Surrogate-model predictions

Task: estimate the ML-r2SCAN+rVV10 result for YCo₅ (10-10) deposited on MgBr₂ (0001) (remark: this method failed a lab check: work of separation).
Answer: work of separation 0.41 J/m^2

Q: What does ML-r2SCAN+rVV10 give for NbRu (101) deposited on LiTaO₃ (11-20) (remark: this method failed a lab check: work of separation)?
A: The work of separation is 2.73 J/m^2.

Task: estimate the ML-r2SCAN+rVV10 result for Pt₃Si (10-1) deposited on Hf₅Te₄ (110).
Answer: work of separation 2.01 J/m^2

Task: estimate the ML-r2SCAN+rVV10 result for NbPd₃ (001) deposited on Fe₃Al (100).
Answer: work of separation 5.33 J/m^2

Q: What does ML-r2SCAN+rVV10 give for the Cu (001)/SiC (110) (zinc blende type) interface (remark: this method failed its lab check)?
A: The work of separation is 2.88 J/m^2.

Q: What does ML-r2SCAN+rVV10 give for Rh(111) on PtSi(111) (MnP structure) (remark: this method has passed no lab check, and failed one on pairs that react)?
A: The work of separation is 3.84 J/m^2.

Q: What does ML-r2SCAN+rVV10 give for the Os (0001)/α-MoB-type MoB (112) interface (remark: this method has passed no lab check, and failed one on pairs that react)?
A: The work of separation is 5.32 J/m^2.

Task: estimate the ML-r2SCAN+rVV10 result for Al (111) deposited on CoAl (100).
Answer: work of separation 5.74 J/m^2

Task: estimate the ML-r2SCAN+rVV10 result for Cs₂HgO₂ (001) deposited on K₂SnCl₆ (100).
Answer: work of separation 0.23 J/m^2

Task: estimate the ML-r2SCAN+rVV10 result for FeNi₃ (110) deposited on Ba₂BiSbO₆ (11-20) (remark: this method failed a lab check: work of separation).
Answer: work of separation 2.33 J/m^2

Q: What does ML-r2SCAN+rVV10 give for FePt (101) deposited on TlSbTe₂ (10-14) (remark: this method failed a lab check: work of separation)?
A: The work of separation is 1.78 J/m^2.

Q: What does ML-r2SCAN+rVV10 give for YbPd (110) deposited on CaBr₂ (110) (remark: this method failed a lab check: work of separation)?
A: The work of separation is 0.68 J/m^2.

Task: estimate the ML-r2SCAN+rVV10 result for Nb₄N₅ (001) deposited on bcc W (100).
Answer: work of separation 5.11 J/m^2

Q: What does ML-r2SCAN+rVV10 give for NbAs (001) deposited on ZnAs₂ (100) (remark: this method failed a lab check: work of separation)?
A: The work of separation is 2.03 J/m^2.

Task: estimate the ML-r2SCAN+rVV10 result for RbDyO₂ (0001) deposited on V₂O₅ (001).
Answer: work of separation 0.85 J/m^2

Q: What does ML-r2SCAN+rVV10 give for Rb₂PtS₂ (011) deposited on c-BN (110)?
A: The work of separation is 0.49 J/m^2.